Within ML-r²SCAN with HSE06 band edges, WGe2 on AlN(10-10) (remark: this method failed a lab check) is found to have an electron injection barrier of 2.4 eV.

bilayer HfI<sub>2</sub> was studied in ML-r²SCAN+rVV10 (remark: this method failed a lab check), where its energy per unit area required to separate the layers equals 0.26 J m-2.

Within ML-r2SCAN meta-GGA, the (11-22) surface of Ti5Zn8Ni3 (P-6m2) is found to have a surface energy σ of 1.8 J m-2.

Cu<sub>3</sub>TaTe<sub>4</sub> (copper tantalum telluride) (#42) was studied in ML-r²SCANh, where its predicted E<sub>g</sub> equals 1.6 eV.